Machine-learning estimates, not calculations

We ran surrogate hybrid DFT (HSE06) on Mg on Si's site next to Si on C's site in 4H-SiC (P63mc) (remark: shallow levels aren't counted) and found that its transition level above valence band (+5/+3) is 0.1 eV. We ran ML-predicted hybrid DFT (HSE06) on a calcium-for-hafnium substitution adjacent to an interstitial vanadium atom in monoclinic HfO2 (P21/c) (remark: shallow levels aren't counted) and found that its transition level above valence band (-2/-3) is 5.39 eV.